Surrogate-model predictions (not simulated directly)

ML-r2SCAN meta-GGA predicts that Ba3PdSe3Sn2 (P-62m) has a plasma frequency of 2.3 eV.